Neural-network predictions (not first-principles results)

## Y2MoTi3O12 [Pnma], neutral Mo vacancy, Mo-rich
ML-r²SCAN+rVV10 results
formation energy: 13.0 eV